- Hg3GeSe2F6 (P-3m1): ML-r2SCAN+rVV10 shifted to the HSE06 gap birefringence at a wavelength of 589 nm 0.156
- Li4CaHf2MgSe8 (P-3m1): ML-r2SCAN shifted to the HSE06 gap birefringence at a wavelength of 589 nm 0.30
- C16H8Br2F4P2 (P-1): ML-r2SCAN+rVV10 shifted to the HSE06 gap birefringence at a wavelength of 589 nm 0.38
- H10C4IClO6 (P-1): ML-r2SCAN+rVV10 shifted to the HSE06 gap birefringence at a wavelength of 589 nm 0.213
- Rb2TaTeCl5 (I4mm): ML-r2SCAN+rVV10 shifted to the HSE06 gap birefringence at a wavelength of 589 nm 0.41
- MgAlO2Cl (C2/m): ML-r2SCAN shifted to the HSE06 gap birefringence at a wavelength of 589 nm 0.030
- Sr2(BO3)I (P-3m1): ML-r2SCAN shifted to the HSE06 gap birefringence at a wavelength of 589 nm 0.029
- Al2Br3ClF2 (C2): ML-r2SCAN+rVV10 shifted to the HSE06 gap birefringence at a wavelength of 589 nm 0.119
- C18H13Cl2N3OSe (P-1): ML-r2SCAN+rVV10 shifted to the HSE06 gap birefringence at a wavelength of 589 nm 0.59
- PbFeGe2O6 (C2/c): ML-r2SCAN+U shifted to the HSE06 gap birefringence at a wavelength of 589 nm 0.052
- K4MnF6 (R-3c): ML-r2SCAN+U shifted to the HSE06 gap birefringence at a wavelength of 589 nm 0.0034
- Cs2TlCaF5 (P4/mmm): ML-r2SCAN+rVV10 shifted to the HSE06 gap birefringence at a wavelength of 589 nm 0.0173
- Li8TeO6 (R-3): ML-r2SCAN shifted to the HSE06 gap birefringence at a wavelength of 589 nm 0.042
- RbB3H8 (Pmn21): ML-r2SCAN+rVV10 shifted to the HSE06 gap birefringence at a wavelength of 589 nm 0.035
- ZnGaF5 (Immm): ML-r2SCAN shifted to the HSE06 gap birefringence at a wavelength of 589 nm 0.0129
- Zr3TiO8 (Fmm2): ML-r2SCAN+rVV10 shifted to the HSE06 gap birefringence at a wavelength of 589 nm 0.109
- Rb2BiF5 (Cmcm): ML-r2SCAN shifted to the HSE06 gap birefringence at a wavelength of 589 nm 0.038
- K3RbOCl2 (C2/m): ML-r2SCAN+rVV10 shifted to the HSE06 gap birefringence at a wavelength of 589 nm 0.036
- CsTl2BTe3 (P21/m): ML-r2SCAN+rVV10 shifted to the HSE06 gap birefringence at a wavelength of 589 nm 0.98
- Ba2Nb2O7 (Imma): ML-r2SCAN shifted to the HSE06 gap with spin–orbit coupling birefringence at a wavelength of 589 nm 0.052
- Te14H11N3O2 (P-1): ML-r2SCAN+rVV10 shifted to the HSE06 gap birefringence at a wavelength of 589 nm 1.15
- Se2TeO6 (Pnnm): ML-r2SCAN shifted to the HSE06 gap birefringence at a wavelength of 589 nm 0.27
- AgSrP3O9 (C2): ML-r2SCAN shifted to the HSE06 gap birefringence at a wavelength of 589 nm 0.026
- CsCa4GdSnHgTe8 (Cmcm): ML-r2SCAN+rVV10 shifted to the HSE06 gap birefringence at a wavelength of 589 nm 0.29
- Zn2P2Se6 (P-1): ML-r2SCAN+rVV10 shifted to the HSE06 gap birefringence at a wavelength of 589 nm 0.42
- KNa3Ga3Te6I (Cc): ML-r2SCAN+rVV10 shifted to the HSE06 gap birefringence at a wavelength of 589 nm 0.093
- CsAtCl2 (R-3m): ML-r2SCAN+rVV10 shifted to the HSE06 gap birefringence at a wavelength of 589 nm 0.64
- CsCuTe3Se (P212121): ML-r2SCAN shifted to the HSE06 gap with spin–orbit coupling birefringence at a wavelength of 589 nm 1.18
- LaAc2O6 (C2): ML-r2SCAN+rVV10 shifted to the HSE06 gap birefringence at a wavelength of 589 nm 0.31
- Zr2YLiO6 (I4mm): ML-r2SCAN shifted to the HSE06 gap birefringence at a wavelength of 589 nm 0.032
- C2WO6 (P21/c): ML-r2SCAN shifted to the HSE06 gap birefringence at a wavelength of 589 nm 0.31
- NaU(SO4)2 (Pnma): ML-r2SCAN+U shifted to the HSE06 gap birefringence at a wavelength of 589 nm 0.027